Estimates from a network trained on simulations for known or invented materials:

compound & theory & remark & formation energy per atom [eV/atom] \\
\hline
amorphous In68Ti14Sn10Mn8 oxide & ML-r2SCAN+rVV10 & a learned potential made the glass & -2.09 \\
non-crystalline zirconium aluminum oxide (Al/(Zr+Al) = 0.36) & ML-r2SCAN+rVV10 & a learned potential made the glass & -3.52 \\